Estimated by a model fitted to DFT

{"formula": "tetragonal AlInAs2 (112) [zincblende (110)] with a rhombohedral CaCN2 (11-20) overlayer", "xc": "estimated r²SCAN+rVV10", "ideal work of separation [J m⁻²]": 0.98}
{"formula": "P63mc ZnO(0001)A on P-3m1 Nd2O3(0001)", "xc": "estimated r²SCAN+rVV10", "ideal work of separation [J m⁻²]": 2.55}
{"formula": "orthorhombic KO (110) with a tetragonal LuVO4 (100) overlayer", "xc": "estimated r²SCAN+rVV10", "ideal work of separation [J m⁻²]": 1.08}
{"formula": "tetragonal Sr4As2O (001) with a face-centered cubic Rh (100) overlayer", "xc": "estimated r²SCAN+rVV10", "remark": "this method failed a lab check: work of separation", "ideal work of separation [J m⁻²]": 1.89}
{"formula": "sillenite-type Bi12SiO20 (100) with an A15 W (100) overlayer", "xc": "estimated r²SCAN+rVV10", "remark": "this method failed a lab check: work of separation", "ideal work of separation [J m⁻²]": 2.79}
{"formula": "tetragonal SrWO4 (101) with a tetragonal FePt (101) overlayer", "xc": "estimated r²SCAN+rVV10", "remark": "this method failed a lab check: work of separation", "ideal work of separation [J m⁻²]": 0.51}
{"formula": "orthorhombic perovskite GdGaO3 (100) with an orthorhombic CdP2 (100) overlayer", "xc": "estimated r²SCAN+rVV10", "ideal work of separation [J m⁻²]": 0.93}
{"formula": "orthorhombic Cu3Ge (001) with a hexagonal Ta2GaC (0001) overlayer", "xc": "estimated r²SCAN+rVV10", "ideal work of separation [J m⁻²]": 4.08}
{"formula": "orthorhombic ZrSi (010) with an A15 Nb3Te (100) overlayer", "xc": "estimated r²SCAN+rVV10", "ideal work of separation [J m⁻²]": 3.13}
{"formula": "Pm-3m HfIr3(111) on P3121 IrGe4(0001)", "xc": "estimated r²SCAN+rVV10", "ideal work of separation [J m⁻²]": 3.61}
{"formula": "hexagonal VB2 (10-12) with a TiSi2 (111) (Fddd) overlayer", "xc": "estimated r²SCAN+rVV10", "ideal work of separation [J m⁻²]": 3.42}
{"formula": "tetragonal InGaAs2 (112) [zincblende (110)] with an orthorhombic Zr3AlN (001) overlayer", "xc": "estimated r²SCAN+rVV10", "remark": "this method failed a lab check: work of separation", "ideal work of separation [J m⁻²]": 2.03}
{"formula": "P63mc PbI2(0001) on I4/mmm Ca4As2O(101)", "xc": "estimated r²SCAN+rVV10", "ideal work of separation [J m⁻²]": 0.39}
{"formula": "orthorhombic Bi2TeO5 (100) with a hexagonal Hf5Si3 (10-10) overlayer", "xc": "estimated r²SCAN+rVV10", "remark": "this method failed a lab check: work of separation", "ideal work of separation [J m⁻²]": 3.45}
{"formula": "orthorhombic PtSi (011) with a tetragonal CrO2 (101) overlayer", "xc": "estimated r²SCAN+rVV10", "ideal work of separation [J m⁻²]": 2.44}
{"formula": "Ti(0001) on Si-ended W5Si3(110) (W5Si3 structure)", "xc": "estimated r²SCAN+rVV10", "remark": "this method has passed no lab check, and failed one on pairs that react", "ideal work of separation [J m⁻²]": 4.67}
{"formula": "P6/mmm NdGa2(0001) on Fm-3m Ag(100)", "xc": "estimated r²SCAN+rVV10", "ideal work of separation [J m⁻²]": 2.16}
{"formula": "cubic SiGe (110) with a cubic CoSi (110) overlayer", "xc": "estimated r²SCAN+rVV10", "remark": "this method failed a lab check: work of separation", "ideal work of separation [J m⁻²]": 2.29}
{"formula": "Os (0001)–Li3PO4 (110) (lithiophosphate structure) interface", "xc": "estimated r²SCAN+rVV10", "remark": "this method failed a lab check: a work of adhesion's change between two substrates", "ideal work of separation [J m⁻²]": 0.79}
{"formula": "trigonal Ag2BaS2 (0001) with a L12 ScRh3 (110) overlayer", "xc": "estimated r²SCAN+rVV10", "remark": "this method failed a lab check: work of separation", "ideal work of separation [J m⁻²]": 2.09}
{"formula": "Fd-3m TiW(110) [bcc (110)] on Fm-3m InTe(110)", "xc": "estimated r²SCAN+rVV10", "ideal work of separation [J m⁻²]": 2.57}
{"formula": "tetragonal RbAgO (110) with a tetragonal TiAl (101) overlayer", "xc": "estimated r²SCAN+rVV10", "remark": "this method failed a lab check: work of separation", "ideal work of separation [J m⁻²]": 1.29}
{"formula": "cubic CsCl (100) with a hexagonal MoC (10-10) overlayer", "xc": "estimated r²SCAN+rVV10", "remark": "this method failed a lab check: work of separation", "ideal work of separation [J m⁻²]": 0.36}
{"formula": "hexagonal AuSn (10-11) with a monoclinic NbAs2 (10-1) overlayer", "xc": "estimated r²SCAN+rVV10", "ideal work of separation [J m⁻²]": 1.32}